Estimates, from a fitted model

ML-estimated band-gap energy [electronvolts]
Mo0.4W0.6O2, 0.83
Ca5Ag2Sn3P8, 0.99
orthorhombic Mg2.6Mn0.4Ni2O7 (Cmcm), 1.26
LiEuGeSe4, 1.56
Ba8Al10Bi12O41, 3.27
BaFeOF, 1.75
CdHfGaN3, 2.54
K2Mo3Te3O16, 3.20
rhombohedral Mn0.25Zn0.75TiO3 (R-3), 2.50
CsCeSiO4, 3.72
Pnma BaAsPO4, 3.98
ZnCu(SCN)4, 3.02
Ag2SrGe0.25Si0.75S4, 2.08
Eu0.94Ba0.06O, 1.16
orthorhombic CsPbI2.29Br0.71 (Pnma), 1.96
LiEuErS3, 2.04
K2Au(PO3)5, 2.99
NbAgRe2O7, 1.29
Rb0.3Na0.7TcO4, 3.34
KLu(CrO4)2, 2.46
Mn7Bi0.75P0.25O12, 1.35
Ba0.05Eu0.95H2, 1.83
AgP10, 1.49
Ti2Cu2Te11P2, 0.42
CuAsO2, 2.50
Ho3CuSnS7, 2.17
Ag2H12C3O3Br2P6, 3.50
Cs2SnI0.5Cl5.5, 3.48
FeSiTe2S7, 1.48
Cs3In0.5Ga0.5P2, 1.34
K2Cd3(SnS4)2, 2.49
SrZnTeO, 2.62